| compound | symmetry | system | method | E_vac − E_VBM [eV] |
|---|---|---|---|---|
| SnCd₂GeO₄ | I-42m | (102) surface plane | ML-r²SCAN | 4.9 |